SrPt2AlSn (No. 129) was studied in ML-r²SCAN, where its formation energy with SOC equals -0.92 eV/atom.

Within ML-r²SCAN, HgGa2Se3S (No. 1) is found to have a maximum longitudinal piezoelectric strain constant of 5.9 pC/N.

NdMg2SbO6 (No. 148) was studied in ML-r²SCAN+U shifted to the HSE06 gap, where its refractive index n in the crystallographic c direction at λ = 589 nm equals 1.85.

Within ML-r²SCAN, In2ReGeO7 (P21) is found to have a cohesive energy Ec including the spin-orbit interaction of 4.95 eV/atom.

Within ML-r²SCAN+rVV10, C6H6FNTa3Se (No. 1) is found to have a m*_DOS,h of 6.8 mₑ.

Within ML-r²SCAN, K6TeO6 (No. 148) is found to have a stabilisation energy of the electron polaron of 130 meV.

Within ML-r²SCAN, SrMg2Al2 (I4/mmm) is found to have a shear wave velocity of 3.29 km/s.

Within ML-HSE06+SOC, the junction between In0.25Ga0.75P0.375Sb0.625 and In0.0625Al0.9375As0.5Sb0.5, (001) orientation, at the in-plane lattice constant of InP is found to have an estimated energy gap of In0.0625Al0.9375As0.5Sb0.5 of 1.54 eV.

Tl2LiCrSe4 (C2/c) was studied in ML-r²SCAN+rVV10, where its formation energy with SOC equals -0.62 eV/atom.

Ba2AgSb3 (No. 69) was studied in ML-r²SCAN, where its Fermi-level density of states g(EF) in the presence of SOC equals 0.310 per eV per atom.

SrPd6Sb4 (No. 187) was studied in ML-r²SCAN, where its cohesive energy Ec including the spin-orbit interaction equals 3.90 eV/atom.

NdMnCd (I4/mmm) was studied in ML-r²SCAN (remark: 4f levels left out), where its estimated Eg (with SOC) equals 0.00 eV.